| Compound | Symmetry | Functional | Surface energy σ [J m⁻²] |
|---|---|---|---|
| Cd2CaO3(110) | Cmc2_1, no. 36 | ML-r2SCAN meta-GGA | 0.91 |